Crystal  Space group  Method  Longitudinal wave speed cL [km s⁻¹]
H2SO4  C2/c  ML-r2SCAN+rVV10  3.89
Y4RuIn2  C2/m, no. 12  ML-r2SCAN  3.89
YTiSbO6  P-31c, no. 163  ML-r2SCAN  7.06
SrIr2Al3  P6/mmm, no. 191  ML-r2SCAN  4.90
CaLa3C6  Pmn2_1, no. 31  ML-r2SCAN  5.02
Co2HgAs2  I4/mmm, no. 139  ML-r2SCAN+rVV10  3.43
ScPt2Zn3  P6/mmm, no. 191  ML-r2SCAN  4.49
Li5TcO6  C2/m  ML-r2SCAN  7.06